2L-NiAs2Se4 by ML-r2SCAN+rVV10 (remark: this method failed a lab check) → work of separation 0.341 J/m²
Pb5Zn2F12 in C2/m, #12 by ML-r2SCAN → mean electron mass 1.09 m_e
AgNb3O8 in Cm, #8 by ML-HSE06 → estimated band gap 3.10 eV
Ga2Se in I41/amd, (001) surface by ML-RPBE → adsorption energy of H by RPBE 0.56 eV